Estimates for ideal, clean interfaces

crystal	method	ideal work of separation [J/m2]
cubic Ti₃InN(100) covered by tetragonal molybdenum disilicide (101)	ML-predicted r2SCAN+rVV10	3.42
Fd-3m Ge(100) on I4mm BaSrTi2O6(110) [perovskite (100)]	ML-predicted r2SCAN+rVV10	1